ML-r2SCAN with HSE06 band edges predicts that Ba on Rb's site in RbHfF5 (space group Cmce) (in the growth that favours it most) (remark: further charges may be stable) has a formation energy with the Fermi level at midgap of -1.85 eV.

ML-HSE06 gives Cr$_3$Ir$_5$S$_{12}$ (space group Cc) an estimated band-gap energy of 0.10 eV.

ML-r2SCAN gives NiPt$_7$N$_{16}$ (space group R-3) (at 300 K) an isotopically pure κ$_{ph}$ of 71 W/m·K.

ML-r2SCAN predicts that NaScSnN$_2$ (11-20) (space group P6$_3$mc) has a specific surface energy of 0.99 J m⁻².

ML-r2SCAN predicts that BaSn$_5$As$_4$ (001) (space group P2/m) has a work function Φ of 3.44 eV.

ML-r2SCAN predicts that TiIr$_3$ (space group Pm-3m) has an estimated band-gap energy of 0.00 eV.

ML-r2SCAN with HSE06 band edges predicts that V on Yb's site in Fr2RbYbF6 (space group Fm-3m) (in the growth that favours it most) (remark: further charges may be stable) has a formation energy with the Fermi level at midgap of 0.54 eV.

ML-HSE06 predicts that Zn$_2$InO$_4$ (space group C2/m) has an estimated band-gap energy of 1.95 eV.